A fitted model's guesses (not calculations)

| formula | symmetry | system | method | remark | (0/-1) acceptor level above the valence band [eV] |
|---|---|---|---|---|---|
| tetragonal K2UO4 | I4/mmm, no. 139 | Sm replacing U | ML-DD-RSH-CAM | further charges may be stable; 4f levels left out | 2.7 |
| monoclinic Sr2ZnBiP | P2_1/m, no. 11 | interstitial H | ML-r2SCAN+rVV10 with HSE06 band edges | further charges may be stable | 0.1 |
| monoclinic Nb2SiSe4 | P2_1/c, no. 14 | Se vacancy defect | ML-r2SCAN+rVV10 with HSE06 band edges | further charges may be stable | 0.4 |
| triclinic Na4Ag3Te2P2Au3 | P-1, no. 2 | Na vacancy defect | ML-HSE06 | further charges may be stable | 0.0 |